crystal & symmetry & case & theory & result \\
\hline
tetragonal Mg$_{2}$AuGaSe$_{4}$ (103) surface & I$\bar{4}$2m, tetragonal & - & ML-r2SCAN+rVV10 & surface energy 0.56 J/m² \\
monoclinic Rb$_{5}$TlF$_{6}$ & C2/m, monoclinic & - & ML-DFT (r2SCAN) & mean electron mass 1.29 electron masses \\
amorphous Si23Ga17Se60 & - & - & an ML model of a learned potential & density 3.69 g/cm³ \\
Rb4Ga3FeS8 & Aea2 & at 300 K & ML-r2SCAN+rVV10 & isotopically pure lattice thermal conductivity 0.55 W/(m K) \\